monoclinic C15H7NO3 [P21] was studied in ML-HSE06 hybrid DFT (remark: without LO-TO splitting), where its ω_max(Γ) equals 3175 1/cm.
Sn(100) on ZrO2(100) (polar orthorhombic hafnia structure) was studied in ML-r2SCAN+rVV10 (remark: this method failed a lab check), where its work of separation equals 0.52 J m⁻².
glassy tantalum scandium titanium yttrium oxide (Sc/(Ta+Sc+Ti+Y) = 0.26, Ti/(Ta+Sc+Ti+Y) = 0.07, Y/(Ta+Sc+Ti+Y) = 0.05) was studied in ML-r2SCAN+rVV10 (remark: a learned potential made the glass), where its modulus of elasticity equals 105 GPa.
A neutral N vacancy (VN) in hexagonal Ti4InN2 [P63/mmc] (N-rich conditions) was studied in ML-r2SCAN meta-GGA, where its E_form equals 4.51 eV.